# Output of a DFT surrogate

Pm-3m YMg(110) on P63/mmc CuAlO2(10-10) was studied in ML-r2SCAN+rVV10 with HSE06 band edges (remark: this method failed a lab check), where its Schottky barrier Φn equals 1.2 eV. the tetragonal MnAl(001)/cubic BaSnO3(100) contact was studied in ML-r2SCAN+rVV10 with HSE06 band edges (remark: this method failed a lab check), where its Schottky barrier Φn equals -0.7 eV. the cubic Pd3Sn(100)/orthorhombic BaGeO3(001) contact was studied in ML-r2SCAN+rVV10 with HSE06 band edges (remark: this method failed a lab check), where its Schottky barrier Φn equals 1.8 eV. Within ML-r2SCAN+rVV10 with HSE06 band edges, the fcc Ag(110)/tetragonal SnO2(100) contact (remark: this method failed a lab check) is found to have a Schottky barrier Φn of -0.4 eV. the fcc Au(110)/wurtzite-stannite Cu2MgSiSe4(010) contact was studied in ML-r2SCAN+rVV10 with HSE06 band edges (remark: this method failed a lab check), where its Schottky barrier Φn equals 1.1 eV. Within ML-r2SCAN+rVV10 with HSE06 band edges, the hexagonal MoN(10-10)/hexagonal CaAgP(10-10) contact (remark: this method failed a lab check) is found to have a Schottky barrier Φn of 0.0 eV. Within ML-r2SCAN+rVV10 with HSE06 band edges, the fcc Al(111)/trigonal CaMg2As2(10-11) contact (remark: this method failed a lab check) is found to have a Schottky barrier Φn of 1.0 eV. the tetragonal CrO2(100)/orthorhombic GdAlO3(100) contact was studied in ML-r2SCAN+rVV10 with HSE06 band edges (remark: this method failed a lab check; 4f levels left out), where its Schottky barrier Φn equals 4.5 eV. the hexagonal WB2(0001)/trigonal BaSb2O6(10-11) contact was studied in ML-r2SCAN+rVV10 with HSE06 band edges (remark: this method failed a lab check), where its Schottky barrier Φn equals 0.6 eV. the cubic LaB6(111)/InSe(0001) (P63/mmc) contact was studied in ML-r2SCAN+rVV10 with HSE06 band edges (remark: this method failed a lab check), where its Schottky barrier Φn equals -0.4 eV. the fcc Pt(111)/α-Zn2SiO4(11-20) contact was studied in ML-r2SCAN+rVV10 with HSE06 band edges (remark: this method failed a lab check), where its Schottky barrier Φn equals 2.3 eV. Within ML-r2SCAN+rVV10 with HSE06 band edges, the β-Mo2N(001)/zinc-blende BeTe(110) contact (remark: this method failed a lab check) is found to have a Schottky barrier Φn of 1.4 eV. Within ML-r2SCAN+rVV10 with HSE06 band edges, the rhombohedral Y2C(10-14)/hexagonal MgTe(10-10) contact (remark: this method failed a lab check) is found to have a Schottky barrier Φn of 0.9 eV. Within ML-r2SCAN+rVV10 with HSE06 band edges, the trigonal Ti3O(0001)/hexagonal MoTe2(0001) contact (remark: this method failed a lab check) is found to have a Schottky barrier Φn of 0.4 eV. Within ML-r2SCAN+rVV10 with HSE06 band edges, P63/mmc NbSe2(0001) on Fm-3m BaTe(100) (remark: this method failed a lab check) is found to have a Schottky barrier Φn of 2.0 eV. the hexagonal Nb4AlC3(0001)/SrSiN2(010) (Cmce) contact was studied in ML-r2SCAN+rVV10 with HSE06 band edges (remark: this method failed a lab check), where its Schottky barrier Φn equals 3.8 eV.